Formula  Symmetry  System  Method  Remark  Result
Sr3Lu2O5Se  P31m, no. 157  -  ML-DFT-r2SCAN  -  mh 1.37 m_0
Cs2LiIr(CN)6  Fm-3m, no. 225  -  ML-r2SCANh  without LO-TO splitting  ω_max(Γ) 2316 cm-1
La3Au2Sb3  P63/mmc  (0001) surface  ML-r2SCAN+rVV10  -  work function Φ 3.13 eV
TiAl(101) on Na2O(111) (antifluorite structure)  -  -  ML-r2SCAN+rVV10 with HSE06 band edges  -  Schottky barrier height for electrons 2.38 eV
SrBiS2O  Pbcn  -  ML-DFT-r2SCAN  -  predicted E_gap 1.08 eV
Zr (0001)/N-terminated Ta2N (−12−11) stack  -  -  ML-r2SCAN+rVV10  this method failed a lab check  work of separation W_sep 4.19 J m-2
La12Sc6Te5AuSe6  C2/m, no. 12  -  ML-r2SCAN+rVV10  -  plasma frequency 1.83 eV
amorphous Ta64Pb20Ti12Nb4 oxide  -  -  ML-r2SCAN+rVV10  a learned potential made the glass  ρ 7.31 g/cm^3
Nb4SnB2S  P-6m2, no. 187  -  ML-DFT-r2SCAN  -  shear modulus 103 GPa
bilayer NiPS3  -  -  ML-r2SCAN+rVV10  this method failed a lab check  ideal work of separation 0.276 J m-2
GaN (10-10) covered by BeAu  -  -  ML-DFT-r2SCAN  -  interface energy per unit area 0.50 J m-2
TiN (001)/B-terminated ScB2 (11−21) stack  -  -  ML-r2SCAN+rVV10  this method failed a lab check  work of separation W_sep 2.36 J m-2
AgMgGaF6  P-31c, no. 163  -  ML-r2SCAN+U and HSE06  -  static εr 5.62
interface of YScO3 with Ba0.5Sr0.5ZrO3, strained to SrZr0.75Ge0.25O3 (001)  -  -  an ML model of a dielectric-dependent hybrid+SOC  this method failed a lab check  barrier height for electrons going from YScO3 to Ba0.5Sr0.5ZrO3 -1.45 eV
PtTe/1L ZrS2 contact  -  -  ML-r2SCAN+rVV10  -  rigid work of separation 0.29 J m-2
Pd (111)/NbB (010) stack  -  -  ML-r2SCAN+rVV10  this method failed a lab check  work of separation W_sep 4.88 J m-2